Surrogate-model predictions

ML-predicted r²SCAN+rVV10 run on YTaO4(010) covered by Li2S(111) finished: work of separation (WoS) = 0.79 J m⁻²
ML-predicted r²SCAN+rVV10 run on Ba2PbO4(001) covered by NiB(010) (remark: this method failed a lab check: work of separation) finished: work of separation (WoS) = 1.21 J m⁻²
ML-predicted r²SCAN+rVV10 run on BiTi8O7(010) covered by SrSn(001) finished: work of separation (WoS) = 0.93 J m⁻²
ML-predicted r²SCAN+rVV10 run on YN(100) covered by SiO2(001) (P4_12_12) finished: work of separation (WoS) = 2.85 J m⁻²
ML-predicted r²SCAN+rVV10 run on SnS2(0001) covered by In(001) (remark: this method failed a lab check: work of separation) finished: work of separation (WoS) = 0.44 J m⁻²
ML-predicted r²SCAN+rVV10 run on RbBr(110) covered by LaGa2(10-11) (remark: this method failed a lab check: work of separation) finished: work of separation (WoS) = 0.42 J m⁻²
ML-predicted r²SCAN+rVV10 run on I-42d CuGaS2(110) on P42/nmc ZrO2(100) finished: work of separation (WoS) = 1.32 J m⁻²
ML-predicted r²SCAN+rVV10 run on MoSi2(110) covered by ZrRu(110) finished: work of separation (WoS) = 4.06 J m⁻²
ML-predicted r²SCAN+rVV10 run on CaWO4(101) covered by AgGaTe2(110) finished: work of separation (WoS) = 0.38 J m⁻²
ML-predicted r²SCAN+rVV10 run on Ru5Si3(010) covered by Al(100) finished: work of separation (WoS) = 3.71 J m⁻²
ML-predicted r²SCAN+rVV10 run on CuZn(110) in contact with X2 oxyorthosilicate-type Y2SiO5(−111) (remark: this method failed a lab check: a work of adhesion's change between two substrates) finished: interfacial cleavage energy = 0.98 J m⁻²
ML-predicted r²SCAN+rVV10 run on Zr2InN(0001) covered by Pt(100) finished: work of separation (WoS) = 6.62 J m⁻²
ML-predicted r²SCAN+rVV10 run on In2O3(100) covered by Si2CN4(100) finished: work of separation (WoS) = 1.95 J m⁻²
ML-predicted r²SCAN+rVV10 run on BaTe3(001) covered by CoB(210) (remark: this method failed a lab check: work of separation) finished: work of separation (WoS) = 1.04 J m⁻²
ML-predicted r²SCAN+rVV10 run on PbTe(110) covered by Pt(110) (remark: this method failed a lab check: work of separation) finished: work of separation (WoS) = 2.2 J m⁻²
ML-predicted r²SCAN+rVV10 run on ZrSi2(021) covered by Hf5Ge3(10-10) finished: work of separation (WoS) = 3.26 J m⁻²
ML-predicted r²SCAN+rVV10 run on CuBSe2(101) covered by CoGe(110) (remark: this method failed a lab check: work of separation) finished: work of separation (WoS) = 1.78 J m⁻²
ML-predicted r²SCAN+rVV10 run on V3Ge(111) covered by TmAu(111) finished: work of separation (WoS) = 3.01 J m⁻²
ML-predicted r²SCAN+rVV10 run on P4/nmm AgLaOS(001) on P42/mnm GeO2(100) finished: work of separation (WoS) = 0.59 J m⁻²
ML-predicted r²SCAN+rVV10 run on In(101) covered by NbAs2(20-1) finished: work of separation (WoS) = 1.41 J m⁻²
ML-predicted r²SCAN+rVV10 run on SrHg(100) covered by Mo(110) finished: work of separation (WoS) = 2.46 J m⁻²
ML-predicted r²SCAN+rVV10 run on Ag2SeO4(001) covered by Nb3B2(100) (remark: this method failed a lab check: work of separation) finished: work of separation (WoS) = 4.21 J m⁻²
ML-predicted r²SCAN+rVV10 run on In4Sn3O12(01-1) covered by HfN(100) (remark: this method failed a lab check: work of separation) finished: work of separation (WoS) = 3.35 J m⁻²
ML-predicted r²SCAN+rVV10 run on P-6m2 MoP(10-11) on P63/mmc Ru2B3(10-10) finished: work of separation (WoS) = 4.3 J m⁻²
ML-predicted r²SCAN+rVV10 run on CaCN2(01-12) covered by LiB3O5(100) finished: work of separation (WoS) = 1.06 J m⁻²
ML-predicted r²SCAN+rVV10 run on Fm-3m Co(111) on Pm-3n Nb3Sn(100) finished: work of separation (WoS) = 3.59 J m⁻²
ML-predicted r²SCAN+rVV10 run on Pm-3m LaMg(110) on Pnma SrZnO2(001) (remark: this method failed a lab check: work of separation) finished: work of separation (WoS) = 1.85 J m⁻²
ML-predicted r²SCAN+rVV10 run on Li3Sb(110) covered by NiSb2(010) (remark: this method failed a lab check: work of separation) finished: work of separation (WoS) = 0.91 J m⁻²
ML-predicted r²SCAN+rVV10 run on Ti3InN(111) covered by TiTe2(0001) finished: work of separation (WoS) = 1.47 J m⁻²
ML-predicted r²SCAN+rVV10 run on Sb2Te2Se(0001) covered by ZrMo2(110) (remark: this method failed a lab check: work of separation) finished: work of separation (WoS) = 2.5 J m⁻²
ML-predicted r²SCAN+rVV10 run on CuBSe2(101) covered by V2GaC(0001) (remark: this method failed a lab check: work of separation) finished: work of separation (WoS) = 2.75 J m⁻²
ML-predicted r²SCAN+rVV10 run on P63/mmc Zr(10-10) on R-3m Pt2Te3(0001) finished: work of separation (WoS) = 2.48 J m⁻²